README: all listed values are machine-learned estimates of what the stated method would give and should not be cited as calculations or measurements. Some random noise has been added.

Result for the first-neighbour pair formed by a substitutional Cu atom and one Zn atom in place of a host C atom in diamond, ML-predicted HSE06 level, binding energy (drop in energy from two distant neutral defects to one neutral pair): about 1.93 eV.
Q: What is the ML-predicted HSE06 binding energy (cost of moving the two defects far apart, all species neutral) for one Hf atom in an interstitial position directly beside Ni at an interstitial site in rhombohedral LaAlO3? A: 0.5 eV.
The ML-predicted HSE06 pair binding strength (energy by which the neutral pair lies below its separate neutral constituents) for La substituting for Ti paired with La on the Ti sublattice at nearest-neighbour distance in TiO2 (P42/mnm) is about -0.6 eV.
For reference, the ML-predicted HSE06 binding energy for one Zr atom in an interstitial position and an interstitial vanadium atom on neighbouring sites in 4H-SiC (remark: all defects neutral) is 2.42 eV.
What does ML-predicted HSE06 give for the binding energy (cost of moving the two defects far apart, all species neutral) of a pair of adjacent defects in zinc-blende GaP comprising a single Cr interstitial and an extra Na atom between lattice sites? about 1.1 eV.
According to ML-predicted HSE06, the binding energy for one Hf atom in an interstitial position and Te occupying one O site side by side in α-Al2O3 (remark: all defects neutral) equals 0.8 eV.
Checked the ML-predicted HSE06 pair binding energy (energy of the isolated neutral defects minus that of the neutral pair) for the nearest-neighbour pair of Ag substituting for In and a single As vacancy in InGaAs2 (P-4m2) and got 0.75 eV.
The pair binding energy for the 1NN complex of Na at an interstitial site with one S atom in place of a host P atom in InP (F-43m) (remark: all defects neutral), according to ML-predicted HSE06, is 0.3 eV.
The ML-predicted HSE06 value of the binding energy (drop in energy from two distant neutral defects to one neutral pair) for AlAs in which a vacancy on the As sublattice has captured the Sc interstitial is about 2.12 eV.
Next is a complex of the Mn_Zn substitutional defect and a single Cr atom replacing Zn at nearest-neighbour separation in ZnO, where ML-predicted HSE06 puts the defect-pair binding energy (all species neutral, positive for attraction) at about 0.5 eV.
ML-predicted HSE06 puts the pair binding energy for MgO (Fm-3m) containing Te on the O sublattice and an extra Li atom between lattice sites as nearest neighbours (remark: all defects neutral) at 0.22 eV.
Here the association energy (energy released on pairing, with all species neutral) for the Zn_i defect in the first coordination shell of an extra N atom between lattice sites in Si3N4 is given by ML-predicted HSE06 as 4.2 eV.
For interstitial Mo and substitutional H on the O site in adjacent positions in the BeO (P63mc) lattice, the binding energy (cost of moving the two defects far apart, all species neutral) expected from ML-predicted HSE06 is about 3.9 eV.
Density functional theory with ML-predicted HSE06 puts the pair binding energy (energy of the isolated neutral defects minus that of the neutral pair) for the Co_i defect with substitutional Mo on the W site as its nearest neighbour in bulk 2H-WS2 at about 0.9 eV.
This section concerns the nearest-neighbour configuration of an extra Zr atom between lattice sites and the Cu_i defect in GaN, whose pair stabilization energy (energy saved by combining two neutral defects into a neutral complex) in ML-predicted HSE06 is about 1.1 eV.
For the binding energy (cost of moving the two defects far apart, all species neutral) of one Se atom in place of a host N atom next to W on the B sublattice in cubic BN, ML-predicted HSE06 yields about -0.2 eV.
For the nearest-neighbour pair of an interstitial Nb atom and one Hf atom in an interstitial position in SiO2 (P3221), the binding energy (neutral pair relative to its separate neutral parts, positive if bound) expected from ML-predicted HSE06 is 2.0 eV.
